Surrogate-model predictions

CaF$_{2}$ (calcium fluoride) in Fm$\bar{3}$m, No. 225, complex of arsenic on the fluorine site and silicon on the fluorine site by ML-predicted HSE (remark: shallow levels aren't counted) => (4+/5+) transition level below the conduction band 6.9 eV
hexagonal boron nitride, complex of sodium on the boron site and tantalum on the boron site by surrogate HSE (remark: shallow levels aren't counted) => (0/1+) donor level above the valence band 1.59 eV
zircon-type hafnium silicate, complex of magnesium on the hafnium site and scandium on the hafnium site by estimated HSE => E$_{b}$ (Mg$_{\mathrm{Hf}}$ (q = 0) + Sc$_{\mathrm{Hf}}$ (q = 0) → (Mg$_{\mathrm{Hf}}$–Sc$_{\mathrm{Hf}}$) (q = 0), positive means attraction) 0.66 eV
monoclinic zirconia in P2$_{1}$/c, No. 14, boron diffusing interstitially, 1+ charge state by surrogate r²SCAN => migration barrier 1.36 eV